{"compound": "ReOsSi2Ga", "space_group": "Pbcn", "system": "(201) surface", "method": "ML-r²SCAN", "surface energy γ [J m-2]": 2.16}
{"compound": "K2ZnPb (010) surface", "space_group": "Cmcm, #63", "system": "from the bulk band edges", "method": "ML-HSE", "ionisation energy [eV]": 2.15}
{"compound": "Ga77Ag17Bi6 metallic glass", "method": "ML-r²SCAN+rVV10", "remark": "a learned potential made the glass", "energy of formation ΔEf [eV atom⁻¹]": 0.13}
{"compound": "Pd in Al at 750 K", "method": "ML-r²SCAN", "ΔG_seg at grain boundaries [eV]": -0.37}
{"compound": "Na12B3N7", "space_group": "P1", "method": "ML-r²SCAN", "estimated energy band gap [eV]": 1.22}
{"compound": "Ni4B3 on AlGaAs2(110)", "method": "ML-r²SCAN with HSE06 band edges", "remark": "this method failed a lab check", "ΦBn [eV]": 0.79}
{"compound": "C13H7Br2FO2", "space_group": "P2_1, #4", "method": "ML-r²SCAN+rVV10", "effective hole mass [m_0]": 7.2}
{"compound": "CoInP", "space_group": "Pnma, #62", "method": "ML-r²SCAN", "shear modulus μ [GPa]": 50}
{"compound": "Mn2RuPt7Au2 (1-11) surface", "space_group": "P1, #1", "method": "ML-r²SCAN", "E_vac − EF [eV]": 5.23}
{"compound": "Y6Ni2Pt", "space_group": "P-62m, #189", "method": "ML-r²SCAN", "K0 [GPa]": 67}
{"compound": "In4Al4SbAs7", "space_group": "P1, #1", "method": "ML-r²SCAN", "optical dielectric constant calculated with r2SCAN": 10.2}
{"compound": "Ca3Ni4Ge4Fe3", "space_group": "I4/mmm, #139", "method": "ML-r²SCAN", "formation energy from the elements [eV atom⁻¹]": -0.37}